gadolinium zinc oxide (Gd$_{2}$ZnO$_{4}$) (C2/m, #12); ML-r²SCAN; shear modulus 51 GPa
film of cubic YSb(100) on cubic ZrO$_{2}$(110); ML-r²SCAN+rVV10 with HSE06 band edges (remark: this method failed a lab check); electron barrier 0.90 eV
Zr3Co2IrAl3 (P-62m); ML-r²SCAN; shear modulus 61 GPa
K$_{0.5}$Na$_{0.5}$NbO$_{3}$/Sr$_{0.5}$Pb$_{0.5}$SnO$_{3}$ heterojunction, strained to SrTiO$_{3}$ (001); an ML model of a dielectric-dependent hybrid+SOC (remark: this method failed a lab check); electron barrier from the first layer into the second 0.98 eV